| Crystal | Symmetry | Case | Theory | Remark | Result |
|---|---|---|---|---|---|
| Cs2Cd3S4 | Cc, No. 9 | - | ML-HSE06 | - | predicted band gap 2.80 eV |
| K3AgTa4O12 (100) surface | P-4m2, No. 115 | - | ML-r²SCAN | - | ionization potential 4.61 eV |
| MgVCo2 (100) surface | P4/mmm, No. 123 | - | ML-RPBE | - | adsorption energy of H by RPBE -0.68 eV |
| Sr3TiV4GeO14 | P-1, No. 2 | - | ML-r2SCAN+U | - | predicted band gap 0.79 eV |
| CaLa8Zr7N16 (122) surface | P-1, No. 2 | - | ML-r²SCAN | - | work function 1.53 eV |
| Nb3Fe2Pd | Fd-3m, No. 227 | - | ML-r²SCAN | - | resistivity at 300 K 149 μΩ cm |
| CoRuAlSi | P4mm, No. 99 | - | ML-r²SCAN | - | predicted band gap 0.00 eV |
| CaAl4O7 | Pmn21, No. 31 | point defect La_Ca, at the chemical potential limit most favorable to the defect | ML-r2SCAN with HSE06 band edges | further charges may be stable | formation energy with Fermi level in mid gap -1.19 eV |